Compound & Symmetry & Method & Result \\
\hline
ZrCdHg4Sb2O4 & P21 & ML-r2SCAN and r2SCAN+rVV10 & electronic permittivity 11 \\
SeO3 & P-1 & ML-r²SCAN & electronic permittivity by r2SCAN 3.1 \\